Ta(110) on Mg2SiO4(100) (olivine structure) was studied in ML-r²SCAN+rVV10 (remark: this method failed a lab check), where its interface separation energy equals 1.2 J m-2.

Within ML-GW (G0W0 from r²SCAN), Sr2ScAlS5 (space group Cmc21, #36) is found to have an estimated energy band gap of 3.8 eV.

NiCuAu2 (space group P4/mmm, #123) was studied in ML-DFT (r2SCAN), where its estimated energy band gap equals 0.0 eV.

CuAl(001) on a GaP(110) substrate was studied in ML-r²SCAN+rVV10 with HSE06 band edges (remark: this method failed a lab check), where its n-type SBH equals 1.3 eV.

Pm-3m SmRh(111) on Pnma NiSi(001) was studied in ML-r²SCAN+rVV10 (remark: this method failed a lab check), where its work of separation per unit area equals 3.8 J m-2.

Within ML-DFT (r2SCAN), Cr2Ga4Ni5Rh5 (space group P42/nnm, #134) is found to have a plasma frequency ω_p of 2.6 eV.

RhPS (space group P213, #198) was studied in ML-r²SCAN and r²SCAN+rVV10, where its static dielectric constant ε_0 equals 18.

Within ML-DFT (r2SCAN), amorphous Al-Si-Ti-O (cation ratio Al:Si:Ti = 56:39:5) (remark: a learned potential made the glass) is found to have an estimated electronic gap counting tail states of 3.3 eV.

Within an ML model of a dielectric-dependent hybrid with spin–orbit coupling, SrHf0.75Ti0.25O3/LaScO3 on SrHf0.75Ti0.25O3(001) (remark: this method failed a lab check) is found to have a valence band offset (first layer relative to the second layer) of -0.2 eV.

FePd2Ge8 (space group Immm, #71) was studied in ML-DFT (r2SCAN), where its estimated energy band gap equals 0.0 eV.

the Ge–a-Ti0.7Ta0.3O1.56N0.39 interface was studied in ML-r²SCAN with hybrid band edges (remark: a learned potential made the glass; this method failed a lab check), where its conduction band offset (insulator relative to the semiconductor) equals 0.9 eV.

Within ML-DFT-PBEsol, Er3Si2TcNiPt3 (space group P-6c2, #188) (remark: 4f levels left out) is found to have an estimated energy band gap of 0.0 eV.

KNa4Ca4(AsO4)4F (space group I-4, #82) was studied in ML-DFT (r2SCAN), where its estimated energy band gap equals 4.8 eV.

ScPtTl (space group Cm, #8) was studied in ML-DFT (r2SCAN), where its bulk modulus B_0 equals 104 GPa.

Within ML-DFT (r2SCAN), YAu (space group Pnma, #62) (remark: without LO-TO splitting) is found to have an ω_max(Γ) of 155 cm-1.

Within ML-DFT (r2SCAN), the Mn impurity in Ir at T = 550 K is found to have a ΔG_seg (bulk → GB) of -0.2 eV.